Predictions of a model fitted to DFT for materials that may not exist (not calculations).

N<sub>12</sub>Tm<sub>6</sub>W(21-34) surface (space group R-3), from the bulk band edges; ML-HSE06 (remark: 4f levels left out); ionization energy 4.4 eV
BeO<sub>8</sub>Si<sub>2</sub>Zn<sub>3</sub>(11-20) surface (space group R3), from the bulk band edges; ML-HSE06; ionization energy 9.2 eV
LuOF (space group R-3m), (10-11) surface, from the bulk band edges; ML-HSE06; ionization energy 8.3 eV
F<sub>2</sub>Sr<sub>2</sub>Te(101) surface (space group I4/mmm), from the bulk band edges; ML-HSE06; ionization energy 4.0 eV
Sm3AgSiS7 (space group P63), (11-20) surface, from the bulk band edges; ML-HSE06 (remark: 4f levels left out); ionization energy 5.1 eV
AlSb<sub>3</sub>Sr<sub>3</sub>(201) surface (space group Cmce), from the bulk band edges; ML-HSE06; ionization energy 3.7 eV
Ni<sub>4</sub>O<sub>9</sub>Ta<sub>2</sub>(0001) surface (space group P-3c1), from the bulk band edges; ML-HSE06; ionization energy 6.2 eV
Ag<sub>6</sub>GeS<sub>6</sub>Tl<sub>2</sub>(11-1) surface (space group Pc), from the bulk band edges; ML-HSE06; ionization energy 5.7 eV
ordered GeTe<sub>0.25</sub>S<sub>0.75</sub>(110) surface (space group P-1), from the bulk band edges; ML-r2SCAN+rVV10; ionization energy 5.0 eV
barium orthogermanate(111) surface (space group Fddd), from the bulk band edges; ML-HSE06; ionization energy 4.6 eV
Al2SiO4F2 (space group Pnma), (010) surface, from the bulk band edges; ML-HSE06; ionization energy 11.0 eV
Sr4SiBi3Se10 (space group P-1), (-111) surface, from the bulk band edges; ML-HSE06; ionization energy 5.0 eV
BFO(001) surface (space group Cm), from the bulk band edges; ML-r2SCAN+U; ionization energy 5.2 eV
ordered Li<sub>2</sub>Zr<sub>0.5</sub>Ti<sub>0.5</sub>N<sub>2</sub>(20-21) surface (space group P-3m1), from the bulk band edges; ML-r2SCAN; ionization energy 3.1 eV
AgIn2PS2 (space group R3m), (0001) surface, from the bulk band edges; ML-r2SCAN+rVV10; ionization energy 5.3 eV
Cl<sub>4</sub>Li<sub>2</sub>Mg(111) surface (space group Pbam), from the bulk band edges; ML-r2SCAN; ionization energy 7.8 eV
C<sub>18</sub>H<sub>12</sub>Cl<sub>4</sub>(201) surface (space group P2<sub>1</sub>/c), from the bulk band edges; ML-HSE06; ionization energy 6.1 eV
LiCdInP2 (space group P-4m2), (100) surface, from the bulk band edges; ML-r2SCAN; ionization energy 4.8 eV
EuLu<sub>3</sub>O<sub>12</sub>Sm<sub>4</sub>(010) surface (space group Pnma), from the bulk band edges; ML-r2SCAN+U (remark: 4f levels left out); ionization energy 4.2 eV
La<sub>2</sub>O<sub>5</sub>Th(0001) surface (space group R-3m), from the bulk band edges; ML-HSE06; ionization energy 6.3 eV
SeTe<sub>2</sub>Y<sub>2</sub>(0001) surface (space group R-3m), from the bulk band edges; ML-r2SCAN+rVV10; ionization energy 6.0 eV
LaO<sub>7</sub>Ti<sub>3</sub>(211) surface (space group P2<sub>1</sub>3), from the bulk band edges; ML-r2SCAN; ionization energy 3.8 eV
Li2Cu2TeO6 (space group C2/m), (010) surface, from the bulk band edges; ML-HSE06; ionization energy 7.2 eV
PdB4O8 (space group C2/m), (31-2) surface, from the bulk band edges; ML-HSE06; ionization energy 9.0 eV